Surrogate-model predictions for possibly hypothetical materials.

rhombohedral Ni3PaO6 (space group R3, rhombohedral); ML-r2SCAN+U; average phonon frequency 327 cm^-1